Surrogate-model predictions

When I4/m Ti5Se4(100) on Fm-3m DyH2(111) is calculated with surrogate r²SCAN+rVV10, the work of separation (WoS) is 1.06 J/m^2.

We ran surrogate r²SCAN+rVV10 on P-62m Pt2Ge(11-21) on Fm-3m Rh(110) and found that its work of separation (WoS) is 3.77 J/m^2.